# Estimates from a network trained on simulations for materials that may not exist (not first-principles results)

With ML-r2SCAN+rVV10 with HSE06 band edges, we obtain for hexagonal NbN(10-12) on top of Ba2ZrS4(001) (remark: this method failed a lab check) an electron Schottky barrier of -0.89 eV.
With ML-r2SCAN+rVV10 with HSE06 band edges, we obtain for Fd-3m ZrW2(110) on P4/nmm LaOBr(001) (remark: this method failed a lab check) an electron Schottky barrier of 0.95 eV.